According to ML-DFT (r2SCAN), Mg$_{8}$In$_{14}$AgAu [P$\bar{1}$] has an energy of the lowest plasmon mode of 11.1 eV. According to ML-DFT (r2SCAN), CoIr$_{7}$ [Fm$\bar{3}$m] has an energy of the lowest plasmon mode of 15.8 eV.